Compound  Symmetry  Functional  Cohesive energy per atom with spin-orbit coupling (SOC) [eV/atom]
AgPt5Rh8  I4/mmm  ML-r2SCAN  5.01
NbW2Ni5  I4/mmm  ML-r2SCAN  5.62
Ba6TaS  P-31m  ML-r2SCAN+rVV10  3.33
AuGa4P  Cmm2  ML-r2SCAN  3.16
CaTiSb2  R-3m  ML-r2SCAN+rVV10  3.96
AlInBi6S12  P21  ML-r2SCAN+rVV10  3.22
MoRh8  I4/mmm  ML-r2SCAN  5.43
Zr2GaAl9  P4/mmm  ML-r2SCAN  4.11
La2Ir4BiAs3  P-4m2  ML-r2SCAN  5.00
LaScSb2  R-3m  ML-r2SCAN+rVV10  4.75
Ru6AlGe  Pm-3  ML-r2SCAN  5.58
Ce21Y2Zn17Sn22Rh7  Fm-3m  ML-r2SCAN  3.83
Mn2IrPd2Pt2  C2/m  ML-r2SCAN  4.82
KTlAg8Se6  R-3m  ML-r2SCAN  2.78
Na8Al14Ga9Sn9  Pmma  ML-r2SCAN  2.90
BaB2NbO8  Cmmm  ML-r2SCAN  6.13
PdGaSi  P4/nmm  ML-r2SCAN  4.18
Ba4IrTe3  Cmmm  ML-r2SCAN+rVV10  4.29
Pd3Rh4Zn4  Immm  ML-r2SCAN  3.90
Al6VMo2Rh9  Pbcm  ML-r2SCAN  5.48
Sc4Ga2FeCu3Au  R-3m  ML-r2SCAN  4.21
NiPd5Al2  Pbam  ML-r2SCAN  4.64
BaZnRhBi2  P-4m2  ML-r2SCAN+rVV10  3.16
Cs4Na4CdHgAs4  P-62m  ML-r2SCAN+rVV10  2.09
La2MgSb9  P4/mmm  ML-r2SCAN  3.13
Lu2RhIrP2O2  P-4m2  ML-r2SCAN  6.18
Cs9Rb9Ca6Bi4P6  P-1  ML-r2SCAN+rVV10  2.34
Mg3PdAu4  P4/mmm  ML-r2SCAN  3.48
CaMgSe2  I-43d  ML-r2SCAN+rVV10  4.06
La5PdPt4  P4/mmm  ML-r2SCAN  5.45
Ti3Al3Cu5SiGeTe13  P2/m  ML-r2SCAN+rVV10  3.63
Y4Ti9CN7  P4/mmm  ML-r2SCAN  6.18